Machine-learning estimates, not calculations

## α-Pt₂Si (100) deposited on tetragonal Tb₂O₂Te (103)
ML-predicted r²SCAN+rVV10 results
remark: this method failed a lab check: work of separation
work of separation per unit area: 1.42 J/m^2

## Cmcm ScSi(010) on Im-3m Na(110)
ML-predicted r²SCAN+rVV10 results
work of separation per unit area: 0.79 J/m^2

## L12 HfIr₃ (100) deposited on tetragonal VNi₃ (001)
ML-predicted r²SCAN+rVV10 results
work of separation per unit area: 6.3 J/m^2

## P63/mmc AuSn(10-10) on P4/mmm TiAlN2(001) [rock salt (100)]
ML-predicted r²SCAN+rVV10 results
work of separation per unit area: 1.37 J/m^2